Machine-learning estimates, not calculations

1. TaN(10-11) [P-6m2] covered by tetragonal V3B2(201): ML-predicted r2SCAN+rVV10 separation work 4.34 J m-2